Machine-learning estimates, not calculations

crystal & theory & remark & ideal work of separation [J m-2] \\
\hline
Nb$_4$O$_5$(201) [P4$_2$/nmc]/V$_3$Si(111) [Pm$\bar{3}$n] interface & ML-estimated r2SCAN+rVV10 & - & 3.28 \\
Si-terminated W$_5$Si$_3$(110) (W5Si3 structure)/Re(0001) interface & ML-estimated r2SCAN+rVV10 & this method has passed no lab check, and failed one on pairs that react & 4.28 \\
P63/mmc Ti2GaC(0001) on R-3m RbDyO2(0001) & ML-estimated r2SCAN+rVV10 & this method failed a lab check: work of separation & 0.41 \\
Si-terminated CoSi(111) (FeSi structure)/Re(0001) interface & ML-estimated r2SCAN+rVV10 & this method has passed no lab check, and failed one on pairs that react & 4.32 \\
ThRh$_3$(100) [Pm$\bar{3}$m]/Li$_3$Sb(100) [Fm$\bar{3}$m] interface & ML-estimated r2SCAN+rVV10 & this method failed a lab check: work of separation & 2.67 \\
CuS$_2$(100) [Pa$\bar{3}$]/Ba$_2$ZnN$_2$(001) [I4/mmm] interface & ML-estimated r2SCAN+rVV10 & this method failed a lab check: work of separation & 1.04 \\
K-terminated KMgF$_3$(001) (cubic perovskite structure)/Pt$_3$Sn(111) interface & ML-estimated r2SCAN+rVV10 & this method failed a lab check: a work of adhesion's change between two substrates & 0.39 \\
LaH$_2$(110) [Fm$\bar{3}$m]/ZnCN$_2$(110) [I$\bar{4}$2d] interface & ML-estimated r2SCAN+rVV10 & this method failed a lab check: work of separation & 1.2 \\
I41/amd LuVO4(100) on I4/mmm Ba2ZnN2(101) & ML-estimated r2SCAN+rVV10 & - & 0.57 \\
KCuO$_2$(010) [Cmcm]/KrF$_2$(112) [I4/mmm] interface & ML-estimated r2SCAN+rVV10 & - & 0.69 \\
NiAs(10$\bar{1}$1) [P6$_3$/mmc]/FeB(001) [Pnma] interface & ML-estimated r2SCAN+rVV10 & - & 2.78 \\
P63/mmc Ti2GaN(0001) on P4/mmm TaRu(110) & ML-estimated r2SCAN+rVV10 & - & 5.32 \\